We used a machine-learned model to estimate what the named method would give for every value below; these are not calculations or measurements. Some random noise has been added.

With the ML-r2SCAN functional, the bulk-to-interface segregation energy for an interface between Ta3Sn and Si(110) containing the Zr_i defect (remark: an idealized interface) works out to -2.4 eV.
The ML-HSE06 value of the pair binding energy for the first-neighbour pair formed by a single Li atom replacing Si and the Y-on-Ge substitution in SiGe, ordered as zinc blende (the real alloy is random) (remark: all defects neutral) is 3.19 eV.
In ML-r2SCAN, the relaxed work of separation associated with the Mo(110)/antifluorite-type Na2O(111) junction incorporating Cl at a coverage of 0.87 ML (remark: not checked against measurements) is about 0.6 J/m².
The ML-HSE06 functional places the neutral binding energy (referenced to the two isolated neutral defects, positive if pairing is favoured) for the nearest-neighbour pair of substitutional F on the Si site and one Fe atom in place of a host Ge atom in SiGe (F-43m) at 1.7 eV.
The value we adopt for the ML-r2SCAN segregation energy (minimum dopant energy over interface sites minus its energy within the semiconductor) of the Sn-on-Si substitution in the interfacial region of ScGa3 (relaxed from COD 1523115)/Si(110) (remark: an idealized interface) is -0.30 eV.
Note that the ML-r2SCAN segregation energy (minimum dopant energy over interface sites minus its energy within the semiconductor) for the Al interstitial where Rh2Ge (Co2Si type) meets Si(001) (remark: an idealized interface) is -4.0 eV.
What does ML-HSE06 give for the binding energy (drop in energy from two distant neutral defects to one neutral pair) of one N atom in place of a host Ge atom and Cu at an interstitial site side by side in Ge (Fd-3m)? about 1.60 eV.
Method: ML-HSE06; property: total cluster binding energy; structure: a cluster of two Ga and one Bi substituted next to a vacancy in silicon (remark: all defects neutral); value: 5.3 eV.
Using ML-HSE06, we find that the neutral binding energy (referenced to the two isolated neutral defects, positive if pairing is favoured) for the Au interstitial taken up by an empty Zn lattice site in zinc-blende ZnS is about 3.9 eV.
The ML-r2SCAN prediction for the relaxed work of separation (impurity left on the energetically preferred surface) of the Ru(0001)/HfO2(001) (baddeleyite structure) interface with N at an areal density of 2.5 nm^-2 (remark: not checked against measurements) is 1.14 J/m2.
